Calculated results with some random noise added

approximate DFT-HSE06 run on 4H-SiC, nearest-neighbor B_C–Sc_Si pair (remark: B_C–Sc_Si can rearrange into a lower defect) finished: double acceptor level (-1/-2) above Ev = 2.72 eV
approximate DFT-HSE06 run on diamond cubic Si (Fd-3m), Au on Si's site next to B on Si's site finished: double acceptor level (-1/-2) above Ev = 1.06 eV
approximate DFT-HSE06 run on rhombohedral LaAlO3 (#167), nearest-neighbor Mg_Al–H_i pair finished: transition level (0/-2) above Ev = 4.06 eV
approximate DFT-HSE06 run on monoclinic ZrO2 (P21/c), Al on Zr's site next to Ta on Zr's site (remark: at or just beyond a band edge in HSE06) finished: double acceptor level (-1/-2) above Ev = 5.5 eV